# Estimates from a network trained on simulations for real and hypothetical materials

Compound & Symmetry & System & Functional & Remark & Result \\
\hline
magnesium scandium sulfide (MgSc$_2$S$_4$) & #12 & - & ML-hybrid DFT (HSE06) & - & predicted band gap E$_g$ 2.3 eV \\
zinc scandium nitride (Zn$_3$ScN$_3$) & #148 & - & ML-HSEsol & without LO-TO splitting & highest optical phonon frequency at Γ 632 1/cm \\
Th-Pt-In compound ThPtIn & #189 & - & ML-PBEsol with spin–orbit coupling & - & resistivity ρ at 300 K 47 μΩ-cm \\
In(101) on LiYF4(101) (scheelite structure) & - & - & ML-r2SCAN+rVV10 with HSE06 band edges & - & n-type barrier height 3.6 eV \\
calcium gallium sulfide (CaGa$_2$S$_4$) & #70 & antisite Ga on the Ca sublattice & ML-DD-RSH-CAM & further charges may be stable & ε(+/0) − E$_v$ 1.8 eV \\
interface of Zn$_{0.0625}$Cd$_{0.75}$Mg$_{0.1875}$S with AlAsP (P content 87.5%) (substrate: AlAs$_{0.125}$P$_{0.875}$(110)) & - & - & ML-HSE06 with spin–orbit coupling & this method failed a lab check & valence-band edge of Zn$_{0.0625}$Cd$_{0.75}$Mg$_{0.1875}$S above that of AlAs$_{0.125}$P$_{0.875}$ -0.6 eV \\
ordered Cs$_2$Mg$_{0.5}$Zn$_{0.5}$GeTe$_4$ & #121 & - & ML-r2SCAN+rVV10 & - & α$_V$/3 at 300 K 22 ×10⁻⁶ K⁻¹ \\
sodium scandium fluoride (NaScF$_4$) & #230 & - & ML-DFT (r2SCAN) & - & ΔH$_f$ -3.8 eV/atom \\
TiGa7 & P4/mmm & - & ML-DFT (r2SCAN) & - & predicted band gap E$_g$ 0.0 eV \\
W(110)/B-terminated TaB$_2$(0001) (aluminium diboride type) interface & - & - & ML-r2SCAN+rVV10 & this method failed a lab check & W$_{sep}$ 5.2 J m-2 \\
Ca$_4$H$_4$Se$_4$IF$_3$ & #11 & - & ML-r2SCAN+rVV10 & - & electron effective mass 0.6 m_e \\
Sc-Mo-Rh compound Sc$_4$MoRh$_5$ & #14 & - & ML-DFT (r2SCAN) & - & shear elastic modulus 51 GPa \\